Crystal  Space group  Theory  Remark  Result
ordered AsGa₃.₇₅Al₀.₂₅  P4/mmm  ML-r²SCAN  -  predicted VBM–CBM gap 0.0 eV
Pnma MoO₃(100)/I4̄2d CuInSe₂(101)  -  ML-r²SCAN+rVV10 with HSE06 band edges  -  valence band offset Ev(MoO₃) − Ev(CuInSe₂) -2.4 eV
AlGaAs₂(001) covered by V₂AlC  -  ML-r²SCAN  -  areal energy density of the interface 1.0 J m⁻²
amorphous GaGeS (atomic ratio Ga:Ge:S = 16:21:63)  -  ML-r²SCAN+D3  a learned potential made the glass  predicted bandgap without tail states 2.2 eV
Sr₀.₅Pb₀.₅Hf₀.₂₅Ti₀.₇₅O₃/KNbO₃ heterostructure, (001) orientation, at the in-plane lattice constant of SrZr₀.₂₅Ti₀.₇₅O₃  -  an ML model of a dielectric-dependent hybrid+SOC  this method failed a lab check  conduction band offset Ec(KNbO₃) − Ec(Sr₀.₅Pb₀.₅Hf₀.₂₅Ti₀.₇₅O₃) -0.6 eV
Ba2CuF6  Cmce  ML-r²SCAN  without LO-TO splitting  ω_max(Γ) 527 1/cm
CaCd₃O₄  I4/m  ML-HSE06 with spin-orbit coupling where it matters, over all directions  -  electron effective mass m* 0.24 m_0
AlAs₀.₄₃₇₅P₀.₅₆₂₅/In₀.₁₈₇₅Ga₀.₈₁₂₅As₀.₁₂₅P₀.₈₇₅ heterostructure, (001) orientation, at the in-plane lattice constant of GaAs  -  ML-HSE06+SOC  this method failed a lab check  valence band offset Ev(AlAs₀.₄₃₇₅P₀.₅₆₂₅) − Ev(In₀.₁₈₇₅Ga₀.₈₁₂₅As₀.₁₂₅P₀.₈₇₅) -0.4 eV